Machine-learning estimates, not calculations

At the ML-predicted r2SCAN+rVV10 level, tetragonal SrGa4(112)/cubic SrTiO3(100) (remark: this method failed a lab check: work of separation) shows a work of separation of 1.02 J/m2. According to ML-predicted r2SCAN+rVV10, rutile IrO2(110)/orthorhombic ThS2(100) (remark: this method failed a lab check: work of separation) has a work of separation of 1.96 J/m2. At the ML-predicted r2SCAN+rVV10 level, orthorhombic Pt2Ge3(001)/trirutile MgSb2O6(001) (remark: this method failed a lab check: work of separation) shows a work of separation of 2.34 J/m2. According to ML-predicted r2SCAN+rVV10, hcp Er(0001)/β-Mo2N(001) has a work of separation of 3.53 J/m2.